Estimates, from a fitted model

compound | ML-estimated forbidden gap [eV]
CsPd0.91Pb0.09F3: 2.3
LiNb3(AsO3)4: 3.0
Cs2ZnI6: 2.5
Cm Br8Hg3K2: 3.1
Imma La5Cu6.28Mn0.05S7O4: 1.9
P0.95Sb0.05Br5: 2.5
CuGe3Rb2Se8: 1.7
O0.5N1.5: 4.2
Al0.378Si0.046Sn0.009Ge0.567: 1.0
NaYb(SbS3)2: 1.3
LiBr0.7Cl0.3: 7.6
Fm-3m Br4I2Rb2Te: 1.6
P4_2/nmc Zn1.59Cd1.41P2: 1.0
Mo0.26W0.74Se0.42S1.58: 1.9
BaMg0.75Cd0.25GeS4: 3.2
As2MoO7Zn: 3.3
Pa-3 Co0.9Zn0.1S2: 0.71
Gd(AlS2)3: 2.9
potassium trithiostannate (K2SnS3): 2.8
Tl3AsSe2.97S0.03: 1.3
FePbSe8W3: 0.8
OSr2Te: 3.2
AgO8ScW2: 3.3
I4/mcm Ge2HgNa2Se6: 2.2